ML estimates.

formula	space group	functional	remark	highest phonon wavenumber at q = 0 (without LO–TO splitting) [cm⁻¹]
Ta25Si9Sb6	R-3	ML-r²SCAN	without LO-TO splitting	434
orthorhombic NdMoO₄Cl	Pbam	ML-r²SCAN+rVV10	without LO-TO splitting	993
triclinic Li₄P₃Se₄	P-1	ML-r²SCAN	without LO-TO splitting	527
monoclinic PoPtAu₂O₄	P2₁	ML-r²SCAN	without LO-TO splitting	663
triclinic CaAl₂SiS₆	P1	ML-r²SCAN+rVV10	without LO-TO splitting	561
Cs2Ag2HgAs2	P212121	ML-PBEsol+U	without LO-TO splitting	253
monoclinic Fr₂SrCdAt₆	P2₁/c	ML-r²SCAN+rVV10	without LO-TO splitting	140
monoclinic Ba₆RhAs₂Cl₃	C2/m	ML-r²SCAN+rVV10	without LO-TO splitting	182
orthorhombic ordered P₂Se₂.₆₂₅S₀.₃₇₅	Imm2	ML-r²SCAN+rVV10	without LO-TO splitting	544
AlTaWO7	C2/m	ML-r²SCAN	without LO-TO splitting	1008
monoclinic lithium copper fluoride LiCuF₄	P2₁/c	ML-r²SCAN	without LO-TO splitting	623
orthorhombic Ga₂NbSbO₈	Cmmm	ML-r²SCAN	without LO-TO splitting	829